formula & symmetry & case & method & remark & VBM depth below vacuum [eV] \\
\hline
InSiGe$_3$As$_5$ & C222 & (010)-oriented surface & ML-optB86b-vdW & - & 4.93 \\
Fr$_2$Zn$_6$Se$_7$ & P$\bar{4}$2$_1$m & (100)-oriented surface & ML-r2SCAN+rVV10 & - & 5.03 \\
InGaSb$_2$ & I$\bar{4}$2d & (110)-oriented surface & ML-r2SCAN+rVV10 & - & 4.72 \\
NaGaCr2O4 & P21/m & (100) surface & ML-r²SCAN & - & 3.03 \\
K$_2$CdZnBr$_4$ & I$\bar{4}$2m & (102)-oriented surface & ML-r²SCAN & - & 5.18 \\
CaIn$_2$Se$_4$ & Cccm & (130)-oriented surface & ML-r2SCAN+rVV10 & - & 6.00 \\
KAgSnTe2 & Pnma & (001) surface & ML-r²SCAN & - & 4.02 \\
ZnSi2PN5 & P21 & (10-1) surface & ML-r²SCAN & - & 5.78 \\
Rb$_2$MoO$_3$(SeO$_3$) & Pnma & (100)-oriented surface & ML-r²SCAN & - & 5.70 \\
CaSe & Fm-3m & (100) surface & ML-r²SCAN & - & 4.99 \\
Na2Al2Te3 & Pba2 & (001) surface & ML-r²SCAN & - & 3.90 \\
Mg$_{23}$ZnSb$_4$As$_4$N$_8$ & Amm2 & (104)-oriented surface & ML-r²SCAN & - & 4.16 \\
Na$_{14}$Mg$_2$S$_9$ & P$\bar{3}$ & (10$\bar{1}$0)-oriented surface & ML-r2SCAN+rVV10 & - & 3.92 \\
Nd$_3$AlO$_6$ & R$\bar{3}$ & (21$\bar{3}$4)-oriented surface & ML-r²SCAN & 4f levels left out & 4.36 \\
Gd$_2$O$_3$ & P$\bar{4}$2$_1$c & (101)-oriented surface & ML-r²SCAN & - & 5.46 \\
MgInLaO$_4$ & Cmcm & (112)-oriented surface & ML-r²SCAN & - & 5.73 \\